Approximate values from a learned model.

Ge2 Mg1 O5 (space group Cmcm) | ML-DFT-r2SCAN | bulk modulus: 180 GPa
film of crystalline Fe3NbC4 on a-SiO2 | ML-DFT-r2SCAN (remark: a learned potential made the glass; this method failed a lab check) | effective work function: 4.31 eV
Pbca HfO2(001) on I23 Bi12GeO20(100), fit 2 | ML-r2SCAN+rVV10 with HSE06 band edges | valence offset (film less substrate): -1.02 eV
Fm-3m Pb(110)/P4/mbm Hf3Ge2(110) | ML-r2SCAN+rVV10 (remark: this method failed a lab check) | work of separation: 2.36 J/m²
ZrNCl monolayer/ZrSiSe | ML-r2SCAN+rVV10 with HSE06 band edges (remark: this method failed a lab check) | electron barrier: 0.37 eV
ZrMg (space group P4/nmm) | ML-DFT-r2SCAN | shear modulus: 33.7 GPa
I41/amd CaCrO4(101)/Pnma SrZnO2(101) junction | ML-r2SCAN+rVV10 with HSE06 band edges | valence offset (film less substrate): -1.77 eV
GeS monolayer/ZrSiS | ML-r2SCAN+rVV10 | unrelaxed work of separation: 0.32 J/m²
Pb(111)/β-silicon nitride-structured Si3N4(0001) stack | ML-r2SCAN+rVV10 with HSE06 band edges | electron barrier: 3.72 eV
Sb2Te3 monolayer/Y(0001) | ML-r2SCAN+rVV10 with HSE06 band edges (remark: this method failed a lab check) | electron barrier: -0.13 eV
amorphous Mo87Sr13 oxide | ML-r2SCAN with HSE06's shift (remark: a learned potential made the glass; this method failed a lab check) | estimated Tauc gap: 4.04 eV
Pm-3m LaPd3(100)/Pbca ZnAs(001) | ML-r2SCAN+rVV10 (remark: this method failed a lab check) | work of separation: 2.27 J/m²
LaMg2Ge2 (space group I4/mmm) | ML-DFT-r2SCAN | bulk modulus: 65 GPa
melt-quenched amorphous In14.8Al13.6Zn9.5Sn3.3O58.8 | ML-DFT-r2SCAN (remark: a learned potential made the glass) | static dielectric constant: 12.8
Mg1 Sc1(100) surface (space group P4/mmm) | ML-DFT-r2SCAN | surface energy: 1.16 J/m²
B3 La1 O6 (space group C2/c), Be-on-B substitution | ML-r2SCAN with HSE06 band edges (remark: further charges may be stable) | transition level above valence band (0/-1): 1.43 eV